Learned estimates of DFT results for real and hypothetical materials

ML-DFT (r2SCAN) gives a-SiO2/(Lu,B)Ox/a-HfO2 (Lu:B = 75:25 in the interlayer) (remark: a learned potential made the glass; this method failed a lab check; the HfO2 is largely crystalline) a ΔVt of -0.204 V.
ML-DFT (r2SCAN) gives a-SiO2/(Ce,Li)Ox/a-HfO2 (Ce:Li = 50:50 in the interlayer) (remark: a learned potential made the glass; this method failed a lab check; the HfO2 is largely crystalline) a ΔVt of -0.726 V.
ML-DFT (r2SCAN) gives a-SiO2/(Ga,Yb)Ox/a-HfO2 (Ga:Yb = 50:50 in the interlayer) (remark: a learned potential made the glass; this method failed a lab check; the HfO2 is largely crystalline) a ΔVt of -0.069 V.
ML-DFT (r2SCAN) gives a-SiO2/(Ti,La)Ox/a-HfO2 (Ti:La = 75:25 in the interlayer) (remark: a learned potential made the glass; this method failed a lab check; the HfO2 is largely crystalline) a ΔVt of -0.219 V.